Compound & Theory & Remark & Valence-band offset (AlAs$_{0.375}$Sb$_{0.625}$ minus In$_{0.125}$Ga$_{0.875}$As$_{0.1875}$Sb$_{0.8125}$) [eV] \\
\hline
AlAs$_{0.375}$Sb$_{0.625}$/In$_{0.125}$Ga$_{0.875}$As$_{0.1875}$Sb$_{0.8125}$ heterostructure, pseudomorphic on GaAs(001) & ML-HSE06+SOC & this method failed a lab check & -0.7 \\